Machine-learning estimates, not calculations

Formula	Theory	Remark	Separation work [J/m2]
Im-3m Li(100) on P2/c YTaO4(11-1)	ML-estimated r2SCAN+rVV10	this method failed a lab check: work of separation	1.05
P63/mmc Hf(10-10) on R-3m NaLuS2(0001)	ML-estimated r2SCAN+rVV10	this method failed a lab check: work of separation	0.81
rhombohedral KLaS2(10-14)/TiO2(110) (P4_2/mnm) stack	ML-estimated r2SCAN+rVV10	-	0.63
P42/mnm V8N(110) on I4/mcm SrS2(001)	ML-estimated r2SCAN+rVV10	this method failed a lab check: work of separation	3.68